{"formula": "Ag₂CaLaPt₄", "sg": "P4mm", "xc": "ML-r²SCAN+rVV10", "interband ε2 at 2 eV": 20}
{"formula": "GaGe₃OTe₆Y₁₁", "sg": "I4/mmm", "xc": "ML-r2SCAN meta-GGA", "interband ε2 at 2 eV": 9}
{"formula": "AlBi₄S₇", "sg": "Cm", "xc": "ML-r2SCAN meta-GGA", "interband ε2 at 2 eV": 4.4}
{"formula": "Li4ZrTa3N8", "sg": "R-3m", "xc": "ML-r2SCAN meta-GGA", "interband ε2 at 2 eV": 1.9}
{"formula": "Bi₄Po₉S₁₂Sc₃₂Se₃", "sg": "I4/mmm", "xc": "ML-r2SCAN meta-GGA", "interband ε2 at 2 eV": 8}
{"formula": "AgCMgSc₂Zr₂", "sg": "I4/mmm", "xc": "ML-r2SCAN meta-GGA", "interband ε2 at 2 eV": 16}
{"formula": "Nb₅PS₄", "sg": "P6̄m2", "xc": "ML-r2SCAN meta-GGA", "interband ε2 at 2 eV": 19}
{"formula": "AlGeMo₃Nb₃", "sg": "R3", "xc": "ML-r2SCAN meta-GGA", "interband ε2 at 2 eV": 29}